Estimated by a model fitted to DFT

Ag(100) on VTc(110) by estimated r2SCAN+rVV10 → work of separation per unit area 3.04 J m⁻²
Ru₂Si(001) on SrN₂O₆(110) by estimated r2SCAN+rVV10 (remark: this method failed a lab check: work of separation) → work of separation per unit area 1.19 J m⁻²
PbTi₃O₇(100) on Sr₃BiN(110) by estimated r2SCAN+rVV10 → work of separation per unit area 1.24 J m⁻²
Ti₅Si₄(101) on LuPd(100) by estimated r2SCAN+rVV10 → work of separation per unit area 3.28 J m⁻²
Fd-3m YRh2(100) on I4/mcm Cr5B3(001) by estimated r2SCAN+rVV10 → work of separation per unit area 4.47 J m⁻²
Al(100) on LaRh(111) by estimated r2SCAN+rVV10 → work of separation per unit area 2.53 J m⁻²
Mg(0001) in contact with NiSi(111) by estimated r2SCAN+rVV10 (remark: this method has passed no lab check, and failed one on pairs that react) → interface separation energy 2.29 J m⁻²
R-3m CdCN2(11-20) on Pbcn MgTe2O5(010) by estimated r2SCAN+rVV10 → work of separation per unit area 0.87 J m⁻²
TaSb₂(201̄) on BaSiO₃(001) by estimated r2SCAN+rVV10 (remark: this method failed a lab check: work of separation) → work of separation per unit area 0.4 J m⁻²
CaZn₂P₂(101̄1) on CaMoO₄(101) by estimated r2SCAN+rVV10 → work of separation per unit area 0.67 J m⁻²
Ni(111) in contact with Si₂N₂O(110) by estimated r2SCAN+rVV10 (remark: this method failed its lab check) → interface separation energy 2.12 J m⁻²
Ta(100) on LaSn₃(111) by estimated r2SCAN+rVV10 → work of separation per unit area 2.76 J m⁻²
Pnnm CuSe2(101) on R-3m Ba2NF(10-14) by estimated r2SCAN+rVV10 (remark: this method failed a lab check: work of separation) → work of separation per unit area 1.08 J m⁻²
Pm-3m TiRu(111) on R-3m PdCoO2(01-15) by estimated r2SCAN+rVV10 → work of separation per unit area 4.73 J m⁻²
LaSe(100) on rhombohedral Ga₂O₃(101̄1) by estimated r2SCAN+rVV10 (remark: this method failed a lab check: work of separation) → work of separation per unit area 2.18 J m⁻²
Ga(010) in contact with BeAl₂O₄(101) by estimated r2SCAN+rVV10 (remark: this method failed a lab check: a work of adhesion's change between two substrates) → interface separation energy 0.89 J m⁻²
NbTe₄(110) on VIr₃(100) by estimated r2SCAN+rVV10 → work of separation per unit area 2.58 J m⁻²
Cmcm YSi(010) on P42/mnm TaO2(100) by estimated r2SCAN+rVV10 → work of separation per unit area 1.55 J m⁻²
I4/mmm TiGa3(001) on I-42d CuInS2(110) by estimated r2SCAN+rVV10 (remark: this method failed a lab check: work of separation) → work of separation per unit area 1.67 J m⁻²
Fm-3m Pb(111) on R-3m CdCl2(0001) by estimated r2SCAN+rVV10 (remark: this method failed a lab check: work of separation) → work of separation per unit area 0.22 J m⁻²
TaN(112̄0) (P6̄2m) on BaNb₄O₆(001) by estimated r2SCAN+rVV10 → work of separation per unit area 2.02 J m⁻²
NaBr(110) on Sr₃P₄(100) by estimated r2SCAN+rVV10 → work of separation per unit area 0.49 J m⁻²
I-4 ZnIn2Se4(100) on P4mm BaTiO3(110) by estimated r2SCAN+rVV10 → work of separation per unit area 0.28 J m⁻²
TiRe(111) on Ni₃Si(111) by estimated r2SCAN+rVV10 → work of separation per unit area 4.39 J m⁻²
I4/mmm SrO2(001) on P-3m1 Li2CeP2(0001) by estimated r2SCAN+rVV10 → work of separation per unit area 0.67 J m⁻²
InGaSb₂(100) [zincblende (110)] on LaFeO₃(100) by estimated r2SCAN+rVV10 → work of separation per unit area 0.79 J m⁻²
Au(111) on ScPtSb(110) by estimated r2SCAN+rVV10 (remark: this method failed a lab check: work of separation) → work of separation per unit area 2.11 J m⁻²
I4/mmm TiH2(101) on Cmce BaB2Se6(001) by estimated r2SCAN+rVV10 (remark: this method failed a lab check: work of separation) → work of separation per unit area 0.41 J m⁻²
TiSi₂(001) (Cmcm) on Sr₂Sn(001) by estimated r2SCAN+rVV10 (remark: this method failed a lab check: work of separation) → work of separation per unit area 1.12 J m⁻²
Fm-3m Yb(110) on Fm-3m Rh(111) by estimated r2SCAN+rVV10 → work of separation per unit area 3 J m⁻²
CaS(100) on rhombohedral GeTe(112̄0) by estimated r2SCAN+rVV10 → work of separation per unit area 0.36 J m⁻²
P4/mmm CuAu(110) on Fddd TiSi2(010) by estimated r2SCAN+rVV10 → work of separation per unit area 2.81 J m⁻²